Estimated by a model fitted to DFT

orthorhombic CsPbBr3(010)/trigonal CaZn2As2(10-11) by ML-predicted r²SCAN+rVV10 => work of separation 0.52 J/m²
rhombohedral CaSnO3(01-12)/monoclinic V2Se9(110) by ML-predicted r²SCAN+rVV10 => work of separation 0.97 J/m²
cubic MgSe(100)/orthorhombic BiInO3(100) by ML-predicted r²SCAN+rVV10 => work of separation 0.91 J/m²
cubic Pt(110)/cubic SrPd2(100) by ML-predicted r²SCAN+rVV10 => work of separation 3.46 J/m²